Estimates for ideal, clean interfaces

- K(100) (Im-3m)/Au(100) (Fm-3m) stack: estimated r2SCAN+rVV10 work of separation 1.43 J m⁻²